Surrogate-model predictions

formula; symmetry; case; method; remark; result
alpha-quartz SiO2; P3221; complex of a V_O vacancy and a Na atom at an interstitial site; ML-predicted HSE06; shallow levels aren't counted; depth of the +3/+1 level below the CBM 6.13 eV
silicon; -; extra, interstitial Li atom paired with interstitial Mn; ML-estimated HSE06; shallow levels aren't counted; energy of the +2/+1 transition below the conduction band bottom 0.52 eV
α-GaN; -; Be_i interstitial paired with a manganese atom at an interstitial site; ML-predicted HSE06; shallow levels aren't counted; +2/+1 transition level relative to the CBM (downward) 0.32 eV
diamond; -; As-on-C substitution paired with the Bi-on-C substitution at nearest-neighbour distance; ML-predicted HSE06; shallow levels aren't counted; transition level below conduction band (+2/+1) 3.44 eV
hafnon, HfSiO4; -; Ag_Hf-Ag_Si complex; estimated HSE06; shallow levels aren't counted; energy of the -2/-3 transition below the conduction band bottom 5.06 eV
zinc-blende GaAs; -; nearest-neighbor pair of a fluorine interstitial and a N_As substitution; surrogate HSE06; shallow levels aren't counted; E_C − ε(+1/-1) 1.03 eV
zinc-blende GaSb; F-43m; 1NN complex of Ag on the Ga sublattice with a single B atom replacing Ga; surrogate HSE06; shallow levels aren't counted; transition level below conduction band (-1/-2) 0.44 eV
h-BN; -; niobium replacing a boron atom next to tin substituting for boron; ML-estimated HSE06; shallow levels aren't counted; transition level below conduction band (+3/+2) 4.77 eV